crystal  symmetry  case  method  ionization potential [eV]
(011) Ba2LaPuO6 surface  P2_1/c  -  ML-r²SCAN+U  3.36
(0001) magnesium selenide surface  P3_221  -  ML-r²SCAN+rVV10  5.97
(010) CaAg2SnTe4 surface  I222  -  ML-r²SCAN+rVV10  5.26
La(HCO2)3  R3m  (01-12) surface  ML-r2SCAN meta-GGA  6.46
(010) germanium monosulfide surface  Cmc2_1  -  ML-r²SCAN+D4  5.03
(001) KLiS surface  P4/nmm  -  ML-r²SCAN+rVV10  2.81
(0001) CaGaIO6 surface  P-31c  -  ML-r2SCAN meta-GGA  5.34
(021) Na2VSi2O7 surface  C2/c  -  ML-r²SCAN+U  5.09
Rb2TiTe3  P21/c  (100) surface  ML-r²SCAN+rVV10  3.24
LiSrCaMg2GaN4  P21/m  (10-1) surface  ML-r2SCAN meta-GGA  3.05
(100) Zn2MoO4 surface  C2/c  -  ML-r2SCAN meta-GGA  5.45
(10-10) cadmium sulphide surface  P6_3mc  -  ML-GGA-PBEsol  6.06
(010) NaNb3O5F6 surface  C2/c  -  ML-r2SCAN meta-GGA  8.25
(111) Rb2Rh2USe6 surface  C2/m  -  ML-r²SCAN+rVV10  3.88
BaSrGa2Se5  Pbca  (011) surface  ML-r²SCAN+rVV10  5.14
(121) LaCaO2F surface  Pnma  -  ML-r2SCAN meta-GGA  4.97
(100) Cu2PdI6 surface  P2_1/c  -  ML-r²SCAN+rVV10  5.73
(0001) CsK2AlV2O8 surface  R3  -  ML-r2SCAN meta-GGA  5.68
(111) PbSn9O20 surface  Cmmm  -  ML-r²SCAN+rVV10  7.41
(011) CuGa14AlO24 surface  P1  -  ML-r2SCAN meta-GGA  7.33
(111) RbNTeO3F4 surface  P-1  -  ML-r²SCAN+rVV10  7.51
(010) indium oxyfluoride surface  Pmn2_1  -  ML-r2SCAN meta-GGA  7.80
(01-18) BaSrNCl surface  R-3m  -  ML-r²SCAN+rVV10  2.66
(021) In7BSe20 surface  Cm  -  ML-r²SCAN+rVV10  5.40